Surrogate-model predictions

| Compound | Symmetry | Case | Theory | Remark | Result |
|---|---|---|---|---|---|
| 4H-SiC | P63mc, no. 186 | diffusion of interstitial As, +1 charge state | estimated r2SCAN | - | migration barrier 2.28 eV |
| TiO2 | P42/mnm | Mo migration by the interstitial mechanism, rutile, charge +3 | surrogate r2SCAN | - | migration barrier 1.72 eV |
| Si | - | defect pair of Te on a lattice site and the vanadium interstitial | ML-estimated HSE06 | - | E_bind (positive if bound) for (Te_Si-vanadium_i)[1+] from Te_Si[1+] + vanadium_i[0] 1.02 eV |
| monoclinic HfO2 | P21/c | Fe on Hf's site next to Sr on Hf's site | estimated HSE06 | - | E_bind (positive if bound) for (Fe_Hf-Sr_Hf)[0] from Fe_Hf[0] + Sr_Hf[0] 0.97 eV |
| GaN | - | Li–Cu defect pair (Li_Ga–Cu_i) | ML-HSE06 | - | E_bind (positive if bound) for (Li_Ga-Cu_i)[0] from Li_Ga[1-] + Cu_i[1+] 2.93 eV |
| monoclinic ZrHfO4 | Pc, no. 7 | F–Ga defect pair (F_O–Ga_Zr), modeled as an ordered alloy | ML-HSE06 | - | E_bind (positive if bound) for neutral pair from neutral constituents 4.89 eV |
| bixbyite In2O3 | Ia-3, no. 206 | Ta–W defect pair (Ta_In–W_In) | estimated HSE06 | - | E_bind (positive if bound) for (Ta_In-W_In)[5+] from Ta_In[2+] + W_In[3+] -1.73 eV |
| tetragonal SrTiO3 | I4/mcm | Be on Sr's site next to Y on Ti's site | surrogate HSE06 | - | E_bind (positive if bound) for (Be_Sr-Y_Ti)[1-] from Be_Sr[0] + Y_Ti[1-] 0.32 eV |
| corundum (Al2O3) | - | Ga–Li defect pair (Ga_Al–Li_Al) | estimated HSE06 | - | E_bind (positive if bound) for neutral pair from neutral constituents 0.09 eV |
| monoclinic ZrO2 | P21/c, no. 14 | W–K defect pair (W_Zr–K_i) | ML-HSE06 | shallow levels aren't counted | E(1+/0) - E_VBM 4.5 eV |
| AlN | - | La–H defect pair (La_Al–H_i) | ML-estimated HSE06 | shallow levels aren't counted | E(1+/1-) - E_VBM 3.5 eV |
| CuAu-I ordered GaInAs2 | P-4m2, no. 115 | Lu–vacancy defect pair (Lu_Ga–v_Ga), modeled as an ordered alloy | surrogate HSE06 | - | E_bind (positive if bound) for Fermi energy at the valence band edge 0.34 eV |
| molybdenite (MoS2) | P63/mmc, no. 194 | Ti–Y defect pair (Ti_Mo–Y_Mo) | ML-estimated HSE06 | shallow levels aren't counted | E(2-/3-) - E_VBM 1.25 eV |
| GaAs | - | O–O defect pair (O_As–O_As) | ML-predicted HSE06 | - | E_bind (positive if bound) for (O_As-O_As)[0] from O_As[1-] + O_As[1+] 1.15 eV |
| α-SnO | - | Mn–Ta defect pair (Mn_Sn–Ta_Sn) | surrogate HSE06 | - | E_bind (positive if bound) for Fermi energy at mid-gap 0.19 eV |
| ZnTe | F-43m | Sn migration by the interstitial mechanism, zinc-blende, charge 0 | ML-estimated HSE06 | - | migration barrier 0.76 eV |